Neural-network predictions for materials that may not exist (not calculations).

Calculations on Eu2Ni9Ba in R-3m, #166 with ML-r2SCAN meta-GGA yield an absorption of a small sphere in water (700 to 1350 nm) of 4.81 μm²/μm³.
With ML-r2SCAN meta-GGA, we obtain for Lu10AsPS8 in Immm, #71 an absorption of a small sphere in water (700 to 1350 nm) of 5.24 μm²/μm³.
With ML-r2SCAN meta-GGA, we obtain for Fe3YbAl4 in P4/mmm, #123 an absorption of a small sphere in water (700 to 1350 nm) of 5.39 μm²/μm³.
Calculations on PdSc3Ge2 in Pmc2_1, #26 with ML-r2SCAN meta-GGA yield an absorption of a small sphere in water (700 to 1350 nm) of 5.14 μm²/μm³.
Calculations on Hf3Pd12Au in P4/mmm, #123 with ML-r2SCAN meta-GGA yield an absorption of a small sphere in water (700 to 1350 nm) of 3.82 μm²/μm³.
Calculations on WPd2Zn in P4/mmm, #123 with ML-r2SCAN meta-GGA yield an absorption of a small sphere in water (700 to 1350 nm) of 4.45 μm²/μm³.
Calculations on ordered ZrScAl1.5In1.5Rh in P3m1, #156 with ML-r2SCAN meta-GGA yield an absorption of a small sphere in water (700 to 1350 nm) of 4.29 μm²/μm³.
With ML-r2SCAN meta-GGA, we obtain for Cr7Ge in P4/nmm an absorption of a small sphere in water (700 to 1350 nm) of 3.74 μm²/μm³.
With ML-r2SCAN meta-GGA, we obtain for Bi6Rh2S in P-31m, #162 an absorption of a small sphere in water (700 to 1350 nm) of 3.76 μm²/μm³.
With ML-r2SCAN meta-GGA, we obtain for SrPd4Au2 in I4/mmm, #139 an absorption of a small sphere in water (700 to 1350 nm) of 6.25 μm²/μm³.
Calculations on YRh2Pd2 in I4/mmm, #139 with ML-r2SCAN meta-GGA yield an absorption of a small sphere in water (700 to 1350 nm) of 3.94 μm²/μm³.
Calculations on Mn2Ni9Bi in P4/mmm, #123 with ML-r2SCAN meta-GGA yield an absorption of a small sphere in water (700 to 1350 nm) of 4.12 μm²/μm³.
Calculations on AgTe2Se3 in I4/mmm, #139 with ML-r2SCAN+rVV10 yield an absorption of a small sphere in water (700 to 1350 nm) of 1.99 μm²/μm³.
With ML-r2SCAN meta-GGA, we obtain for CaAg2Mg2 in I4/m an absorption of a small sphere in water (700 to 1350 nm) of 2.61 μm²/μm³.
Calculations on TiZr2Ir2AuAl3 in Amm2, #38 with ML-r2SCAN meta-GGA yield an absorption of a small sphere in water (700 to 1350 nm) of 3.23 μm²/μm³.
With ML-r2SCAN meta-GGA, we obtain for ZnLa2Sn5 in Cmcm, #63 an absorption of a small sphere in water (700 to 1350 nm) of 3.80 μm²/μm³.
Calculations on ordered Ta2Ge0.5Si0.5C in P-6m2, #187 with ML-r2SCAN meta-GGA yield an absorption of a small sphere in water (700 to 1350 nm) of 4.40 μm²/μm³.
Calculations on La8Sb3Te4Se in R-3m, #166 with ML-r2SCAN+rVV10 yield an absorption of a small sphere in water (700 to 1350 nm) of 18.4 μm²/μm³.
With ML-r2SCAN meta-GGA, we obtain for CrNiCoAl in F-43m, #216 an absorption of a small sphere in water (700 to 1350 nm) of 4.00 μm²/μm³.
With ML-r2SCAN meta-GGA, we obtain for Y3Co2Ir7 in Cmmm, #65 an absorption of a small sphere in water (700 to 1350 nm) of 3.50 μm²/μm³.
With ML-r2SCAN meta-GGA, we obtain for Al3Ni7MoRh2W in R-3m an absorption of a small sphere in water (700 to 1350 nm) of 4.14 μm²/μm³.
Calculations on KZr5O2N4 in R-3m, #166 with ML-r2SCAN meta-GGA yield an absorption of a small sphere in water (700 to 1350 nm) of 4.23 μm²/μm³.
With ML-r2SCAN meta-GGA, we obtain for Ba3Ag8 in C2/m, #12 an absorption of a small sphere in water (700 to 1350 nm) of 6.55 μm²/μm³.
With ML-r2SCAN meta-GGA, we obtain for Sr3Au3Ga in C2/m an absorption of a small sphere in water (700 to 1350 nm) of 6.73 μm²/μm³.
Calculations on V2Cu3Sn3 in Pmmm, #47 with ML-r2SCAN meta-GGA yield an absorption of a small sphere in water (700 to 1350 nm) of 4.31 μm²/μm³.
Calculations on SrMg5 in P6/mmm, #191 with ML-r2SCAN meta-GGA yield an absorption of a small sphere in water (700 to 1350 nm) of 3.58 μm²/μm³.
Calculations on La3Si6Sn2Pd20Pt2 in P3m1, #156 with ML-r2SCAN meta-GGA yield an absorption of a small sphere in water (700 to 1350 nm) of 5.23 μm²/μm³.
With ML-r2SCAN meta-GGA, we obtain for HfMg8W3 in Immm, #71 an absorption of a small sphere in water (700 to 1350 nm) of 4.22 μm²/μm³.
With ML-r2SCAN meta-GGA, we obtain for CsTa2Bi3TeC9Se in R32, #155 an absorption of a small sphere in water (700 to 1350 nm) of 8.60 μm²/μm³.
Calculations on TaPd5Zn in P4/mmm, #123 with ML-r2SCAN meta-GGA yield an absorption of a small sphere in water (700 to 1350 nm) of 2.34 μm²/μm³.
With ML-r2SCAN meta-GGA, we obtain for CaZn4Ag8 in I4/mmm, #139 an absorption of a small sphere in water (700 to 1350 nm) of 2.12 μm²/μm³.
With ML-r2SCAN meta-GGA, we obtain for SrMn5Ga7 in Imm2, #44 an absorption of a small sphere in water (700 to 1350 nm) of 4.58 μm²/μm³.